# ML estimates for known or invented materials

FeZr28C3N8 (Cmcm) was studied in ML-r2SCAN, where its theoretical density equals 6.71 g/cm3. Within ML-PBEsol, Sr4Ga6S13 (strontium gallium sulfide) (I-43m) is found to have a theoretical density of 3.30 g/cm3. Within ML-r2SCAN+rVV10, K2BeSi6Hg3Cl10 (P-1) is found to have a theoretical density of 3.22 g/cm3. Within ML-r2SCAN, Sr24In8PtAu3 (Pmmn) is found to have a theoretical density of 4.62 g/cm3. IrS4 (I-43m) was studied in ML-r2SCAN+rVV10, where its theoretical density equals 5.10 g/cm3. YHf6VB7 (P1) was studied in ML-PBEsol, where its theoretical density equals 10.8 g/cm3. GeWO5 (P21/c) was studied in ML-r2SCAN+rVV10, where its theoretical density equals 7.13 g/cm3. Ca24Bi4As15 (calcium bismuth arsenide) (P4/nbm) was studied in ML-r2SCAN, where its theoretical density equals 4.05 g/cm3. C4H12GaSrO (P21/c) was studied in ML-r2SCAN+rVV10, where its theoretical density equals 1.90 g/cm3. SmHf2N3 (samarium hafnium nitride) (P-3m1) was studied in ML-r2SCAN, where its theoretical density equals 11.9 g/cm3. Within ML-r2SCAN+rVV10, Nb2SSe3I4 (Cm) is found to have a theoretical density of 5.23 g/cm3. NiFeO(AcO3) (Pnma) was studied in ML-r2SCAN+U, where its theoretical density equals 7.97 g/cm3. the Ta-Co-Ru-Al compound TaCoRuAl (F-43m) was studied in ML-r2SCAN, where its theoretical density equals 11.0 g/cm3. Within ML-r2SCAN, the Mn-Cu-In compound MnCu12In3 (P4/mmm) is found to have a theoretical density of 9.07 g/cm3. Within ML-HSE06, Ge3F10 (P21) is found to have a theoretical density of 3.55 g/cm3. Within ML-r2SCAN, the Ca-Y-Mn compound CaY2Mn (R3m) is found to have a theoretical density of 3.46 g/cm3. Pr2Mn5Co11 (P4/nmm) was studied in ML-r2SCAN, where its theoretical density equals 7.80 g/cm3. ScCo2P2 (scandium cobalt phosphide) (I4/mmm) was studied in ML-r2SCAN, where its theoretical density equals 5.89 g/cm3. SrPdOs4Sn2 (P-6m2) was studied in ML-r2SCAN, where its theoretical density equals 12.2 g/cm3. the V-Sn compound V3Sn (Pm-3n) was studied in ML-r2SCAN+rVV10, where its theoretical density equals 7.34 g/cm3. Within ML-r2SCAN, the Sm-Dy-Ga compound Sm2Dy3Ga4 (P21/c) is found to have a theoretical density of 7.87 g/cm3. Within ML-r2SCAN, Zr6ZnCr2 (P63/mmc) is found to have a theoretical density of 6.51 g/cm3. Ba7La3Sb6AsIr (C2/m) was studied in ML-r2SCAN+rVV10, where its theoretical density equals 5.71 g/cm3. Within ML-r2SCAN+rVV10, LaCu3Te3 (lanthanum copper telluride) (R-3) is found to have a theoretical density of 6.78 g/cm3. HP2O3 (P1) was studied in ML-r2SCAN, where its theoretical density equals 2.11 g/cm3. the Y-Mn-Ni compound YMnNi2 (Cmcm) was studied in ML-r2SCAN, where its theoretical density equals 6.79 g/cm3. Within ML-r2SCAN, the Sc-Zr-Zn compound ScZrZn2 (Cmmm) is found to have a theoretical density of 6.07 g/cm3. Within ML-r2SCAN, the La-Cu-Al compound LaCu4Al6 (P-6m2) is found to have a theoretical density of 5.25 g/cm3. the La-Pt-Rh compound La5PtRh4 (Cm) was studied in ML-r2SCAN, where its theoretical density equals 8.91 g/cm3. Within ML-r2SCAN, BaCo2Ge (barium cobalt germanide) (Pmmn) is found to have a theoretical density of 6.37 g/cm3. the Nb-Cu-Ga compound Nb2CuGa (P4/mmm) was studied in ML-r2SCAN, where its theoretical density equals 8.58 g/cm3. P3Cu3Ga8 (Immm) was studied in ML-r2SCAN, where its theoretical density equals 5.91 g/cm3.